Learned estimates of DFT results for real and hypothetical materials.

Crystal; Space group; Functional; Result
NaCo(SO4)F·2H2O; P21/m; ML-HSE06 hybrid DFT; high-frequency dielectric constant ε_∞ 2.36
orthorhombic YTaNb2O6; Cmcm; ML-HSE06 hybrid DFT; high-frequency dielectric constant ε_∞ 7.28
triclinic Tl7Cr7Ge7MoSe7S24; P-1; ML-HSE06 hybrid DFT; high-frequency dielectric constant ε_∞ 7.07
triclinic Na2Cu6Ti3SiO12; P-1; ML-r2SCAN+U; high-frequency dielectric constant ε_∞ 5.46
tetragonal Ba2Ca2Bi2S; I4/mmm; ML-r2SCAN and r2SCAN+rVV10; high-frequency dielectric constant ε_∞ 9.6
monoclinic FeP5O15; P21/m; ML-HSE06, on the structure from r2SCAN+U; high-frequency dielectric constant ε_∞ 2.72
triclinic Tl7Ag21SnS16; P-1; ML-r2SCAN and r2SCAN+rVV10; high-frequency dielectric constant ε_∞ 9.4
SnSi2O6; R-3; ML-r2SCAN meta-GGA; electronic contribution to the dielectric constant from r2SCAN 2.80
hexagonal La3MnGaSe7; P63; ML-r2SCAN+rVV10 and HSE06; high-frequency dielectric constant ε_∞ 7.27
rhombohedral TlTmS2; R-3m; ML-r2SCAN and r2SCAN+rVV10; high-frequency dielectric constant ε_∞ 6.70
Ag2ZnGeSe4; I-4; ML-r2SCAN meta-GGA; electronic contribution to the dielectric constant from r2SCAN 8.4
rhombohedral MnCd2Bi4MoO12; R-3; ML-r2SCAN+U and HSE06; high-frequency dielectric constant ε_∞ 5.73
monoclinic Na4BiInO6; C2; ML-r2SCAN meta-GGA; high-frequency dielectric constant ε_∞ 3.58
orthorhombic BaSrMgSbP; Cmc21; ML-r2SCAN and r2SCAN+rVV10; high-frequency dielectric constant ε_∞ 7.98
triclinic BaNaPaSe4O3; P1; ML-HSE06 hybrid DFT; high-frequency dielectric constant ε_∞ 5.05
orthorhombic BaZnS2; Pnma; ML-r2SCAN meta-GGA; electronic contribution to the dielectric constant from r2SCAN 5.23
CuTiF6; R-3; ML-r2SCAN meta-GGA; high-frequency dielectric constant ε_∞ 2.91
monoclinic ordered Ba0.5Ca0.5O2; C2/m; ML-r2SCAN meta-GGA; high-frequency dielectric constant ε_∞ 3.31
orthorhombic strontium tellurate (SrTeO4); Pbcn; ML-r2SCANh; high-frequency dielectric constant ε_∞ 3.02
monoclinic Be2Cd2GeTeSe5; P21/c; ML-r2SCAN meta-GGA; high-frequency dielectric constant ε_∞ 6.81
Ni2Si(Ta2O7)2; C2/c; ML-r2SCAN+U and HSE06; high-frequency dielectric constant ε_∞ 4.40
monoclinic La2MnHfO6; C2/m; ML-HSE06 hybrid DFT; high-frequency dielectric constant ε_∞ 4.36
monoclinic Ba5Mg4Be6Sb10; C2/m; ML-HSE06 hybrid DFT; high-frequency dielectric constant ε_∞ 10.7
monoclinic P2N4O7; C2/m; ML-HSE06 hybrid DFT; high-frequency dielectric constant ε_∞ 2.45